- CsNaK2HfO4 (Ima2): ML-r²SCAN+rVV10 formation energy -2.29 eV/atom
- Na2Y2PaS6 (C2/m): ML-r²SCAN hole mass 38 m_e